Surrogate-model predictions

At the estimated HSE06 level, K in an interstitial position next to Cr in an interstitial position (K$_\text{i}$–Cr$_\text{i}$) in baddeleyite-type HfO$_2$ shows a pairing energy (neutral pair from neutral constituents, isolated defects minus complex) of 1.2 eV.